formula  symmetry  theory  remark  result
Rh1 S1 Te4  P1  ML-r2SCAN meta-GGA  -  intrinsic resistivity at 300 K 109 μΩ cm
Pd1 Rh1 Ti6  Pm-3  ML-r2SCAN meta-GGA  -  E_f -0.4 eV atom⁻¹
glassy TiSiLaOxNy (Ti:Si:La = 61:27:12, O:N = 89:11)  -  ML-r2SCAN meta-GGA  a learned potential made the glass  predicted bandgap with tail states 2.5 eV
amorphous Fe53Ti25Al22 oxide  -  ML-r2SCAN+rVV10  a learned potential made the glass  ρ 4.4 g/cc